Properties predicted by machine learning for materials that may not exist.

With ML-HSE06 with spin–orbit coupling, we obtain for the interface of In$_{0.3125}$Ga$_{0.6875}$Sb with AlAs$_{0.625}$Sb$_{0.375}$ grown on In$_{0.625}$Al$_{0.375}$As(001) (remark: this method failed a lab check) a VBO (first layer relative to the second layer) of 1.03 eV.

With ML-HSE06 with spin–orbit coupling, we obtain for the interface of In$_{0.1875}$Al$_{0.8125}$As$_{0.0625}$P$_{0.9375}$ with In$_{0.375}$Ga$_{0.625}$As grown on InP$_{0.9375}$Sb$_{0.0625}$(001) (remark: this method failed a lab check) a VBO (first layer relative to the second layer) of -0.57 eV.

Calculations on the interface of AlAs$_{0.875}$Sb$_{0.125}$ with In$_{0.625}$Al$_{0.375}$As$_{0.75}$Sb$_{0.25}$ grown on In$_{0.8125}$Al$_{0.1875}$As(001) with ML-HSE06 with spin–orbit coupling (remark: this method failed a lab check) yield a VBO (first layer relative to the second layer) of -0.25 eV.

Calculations on GaAs0.1875Sb0.8125/In0.6875Ga0.3125As0.0625P0.9375 on Ge(110) with ML-HSE06 with spin–orbit coupling (remark: this method failed a lab check) yield a VBO (first layer relative to the second layer) of 1.28 eV.

With ML-HSE06 with spin–orbit coupling, we obtain for the interface of AlAs with AlAs grown on AlP(110) (remark: this method failed a lab check) a VBO (first layer relative to the second layer) of 0.01 eV.

Calculations on Si0.25Ge0.75/Si0.375Ge0.625 on Si(001) with ML-HSE06 with spin–orbit coupling (remark: this method failed a lab check) yield a VBO (first layer relative to the second layer) of 0.13 eV.

With ML-HSE06 with spin–orbit coupling, we obtain for the interface of MgS with Si$_{0.71875}$Sn$_{0.28125}$ grown on Ge(001) (remark: this method failed a lab check) a VBO (first layer relative to the second layer) of -2.40 eV.

Calculations on the interface of Si$_{0.78125}$Ge$_{0.125}$Sn$_{0.09375}$ with Si$_{0.21875}$Ge$_{0.78125}$ grown on Si$_{0.875}$Ge$_{0.125}$(001) with ML-HSE06 with spin–orbit coupling (remark: this method failed a lab check) yield a VBO (first layer relative to the second layer) of -0.31 eV.

With ML-HSE06 with spin–orbit coupling, we obtain for the interface of Hg$_{0.375}$Cd$_{0.125}$Mg$_{0.5}$Te with Hg$_{0.5}$Zn$_{0.5}$Te grown on CdTe(001) (remark: this method failed a lab check) a VBO (first layer relative to the second layer) of -0.45 eV.

With ML-HSE06 with spin–orbit coupling, we obtain for the interface of In$_{0.125}$Ga$_{0.875}$N with Al$_{0.0625}$Ga$_{0.9375}$N grown on Al$_{0.3125}$Ga$_{0.6875}$N(0001) (remark: this method failed a lab check) a VBO (first layer relative to the second layer) of 0.24 eV.

Calculations on the interface of ZnO with In$_{0.1875}$Ga$_{0.8125}$N grown on Cd$_{0.125}$Zn$_{0.875}$O(0001) with ML-HSE06 with spin–orbit coupling (remark: this method failed a lab check) yield a VBO (first layer relative to the second layer) of -0.12 eV.

Calculations on Ge/In0.5Al0.4375Ga0.0625As on AlAs0.25Sb0.75(001) with ML-HSE06 with spin–orbit coupling (remark: this method failed a lab check) yield a VBO (first layer relative to the second layer) of 0.87 eV.

Calculations on the interface of GaAs with In$_{0.1875}$Al$_{0.8125}$As grown on InP(110) with ML-HSE06 with spin–orbit coupling (remark: this method failed a lab check) yield a VBO (first layer relative to the second layer) of 0.48 eV.

Calculations on the interface of Hg$_{0.3125}$Mg$_{0.6875}$Se$_{0.9375}$Te$_{0.0625}$ with Al$_{0.75}$Ga$_{0.25}$Sb grown on GaSb(001) with ML-HSE06 with spin–orbit coupling (remark: this method failed a lab check) yield a VBO (first layer relative to the second layer) of -1.34 eV.

With ML-HSE06 with spin–orbit coupling, we obtain for the interface of InAs with AlAs$_{0.125}$P$_{0.1875}$Sb$_{0.6875}$ grown on InP(110) (remark: this method failed a lab check) a VBO (first layer relative to the second layer) of 0.05 eV.

Calculations on the interface of ZnS$_{0.5}$Te$_{0.5}$ with Zn$_{0.625}$Cd$_{0.3125}$Mg$_{0.0625}$Se grown on InP(110) with ML-HSE06 with spin–orbit coupling (remark: this method failed a lab check) yield a VBO (first layer relative to the second layer) of 0.51 eV.

Calculations on the interface of In$_{0.5}$Al$_{0.125}$Ga$_{0.375}$As with In$_{0.8125}$Ga$_{0.1875}$As$_{0.75}$P$_{0.25}$ grown on In$_{0.25}$Al$_{0.75}$As(001) with ML-HSE06 with spin–orbit coupling (remark: this method failed a lab check) yield a VBO (first layer relative to the second layer) of -0.04 eV.

With ML-HSE06 with spin–orbit coupling, we obtain for the interface of Zn$_{0.1875}$Cd$_{0.8125}$Se with Hg$_{0.5}$Zn$_{0.0625}$Mg$_{0.4375}$Te grown on InP(001) (remark: this method failed a lab check) a VBO (first layer relative to the second layer) of -1.04 eV.

Calculations on In0.9375Al0.0625As0.375P0.625/In0.625Ga0.375As0.5625Sb0.4375 on InAs(001) with ML-HSE06 with spin–orbit coupling (remark: this method failed a lab check) yield a VBO (first layer relative to the second layer) of -0.51 eV.

With ML-HSE06 with spin–orbit coupling, we obtain for the interface of GaAs with GaAs$_{0.1875}$Sb$_{0.8125}$ grown on GaAs(110) (remark: this method failed a lab check) a VBO (first layer relative to the second layer) of -1.01 eV.

With ML-HSE06 with spin–orbit coupling, we obtain for InP0.75Sb0.25/InAs0.6875P0.3125 on InP(001) (remark: this method failed a lab check) a VBO (first layer relative to the second layer) of 0.20 eV.

Calculations on In0.9375Ga0.0625As0.5625Sb0.4375/In0.875Ga0.125As on GaSb(001) with ML-HSE06 with spin–orbit coupling (remark: this method failed a lab check) yield a VBO (first layer relative to the second layer) of 0.38 eV.

With ML-HSE06 with spin–orbit coupling, we obtain for the interface of GaSb with Al$_{0.125}$Ga$_{0.875}$Sb grown on InP(001) (remark: this method failed a lab check) a VBO (first layer relative to the second layer) of 0.06 eV.

Calculations on the interface of Zn$_{0.5625}$Cd$_{0.4375}$Se with Zn$_{0.8125}$Mg$_{0.1875}$S$_{0.6875}$Te$_{0.3125}$ grown on MgS$_{0.1875}$Se$_{0.8125}$(110) with ML-HSE06 with spin–orbit coupling (remark: this method failed a lab check) yield a VBO (first layer relative to the second layer) of -0.29 eV.